Values estimated by a neural network for possibly hypothetical materials (not first-principles results):

We ran ML-r2SCAN on Li3SmP2 (P-3m1) and found that its hole DOS effective mass is 0.69 mₑ.
We ran ML-r2SCAN on monoclinic Sr2Ga2O5 (P2_1/c) and found that its density is 4.91 g/cc.